Rough figures, taken from calculations and perturbed at random

Q: What does approximate HSE06 give for Mg at a site normally held by Al paired with S occupying one N site at nearest-neighbour distance in w-AlN?
A: The binding energy with the Fermi level at the valence band's top is 0.23 eV.

Task: estimate the approximate HSE06 result for F on O's site next to Zr on Al's site in α-Al2O3 in R-3c.
Answer: complex binding energy for total charge -1 2.27 eV

Task: estimate the approximate r2SCAN result for interstitial Cu diffusion in HfO2 in P21/c (monoclinic, charge +2, unpaired electrons: 1).
Answer: migration barrier (in all three dimensions) 3.13 eV

Task: estimate the approximate HSE06 result for Sb on Si's site next to interstitial N in silicon.
Answer: complex binding energy with E_F at the valence band's top 0.02 eV

Q: What does approximate HSE06 give for a complex of a Fe_Ga substitution and a vacant gallium site in wurtzite GaN?
A: The transition level above valence band (-2/-3) is 2.07 eV.

Q: What does approximate r2SCAN give for Hf atom at an interstitial site in the +4 charge state in Ga2O3 in C2/m (β-phase) (remark: In r2SCAN a form with the displaced host atom further from the guest, or the host further rearranged, lies up to 0.4 eV below the lowest compact form)?
A: The migration barrier (along [0 0 1]) is 1.06 eV.

Task: estimate the approximate HSE06 result for N at a C site beside C on the Si site in 3C-SiC in F-43m.
Answer: transition level for +1/0 relative to the VBM 2.1 eV

Task: estimate the approximate HSE06 result for the S_O substitutional defect immediately neighbouring a single P atom replacing Si in α-quartz SiO2.
Answer: transition level above valence band (+2/+1) -0.02 eV

Q: What does approximate HSE06 give for a complex of a Cl atom occupying an O site and F on the O site in monoclinic ZrO2?
A: The position of the +1/0 level above the VBM is 4.32 eV.

Task: estimate the approximate HSE06 result for substitutional N on the P sublattice paired with O substituting for P in zinc-blende GaP.
Answer: transition level above valence band (0/-1) 1.82 eV

Task: estimate the approximate HSE06 result for Ga on Mg's site next to a vacancy of O in MgO in Fm-3m.
Answer: +3/+2 level, VBM-referenced 2.32 eV

Task: estimate the approximate HSE06 result for F on O's site next to N on O's site in crystalline InGaZnO4, with Ga and Zn ordered in rows.
Answer: pair binding energy (F_O(+1) + N_O(-1) → F_O–N_O(0)) 0.77 eV